ML estimates for possibly hypothetical materials (not first-principles results)

* ZnGa2SnAs4 (space group No. 24): ML-r2SCAN+rVV10 formation energy per atom -0.33 eV atom⁻¹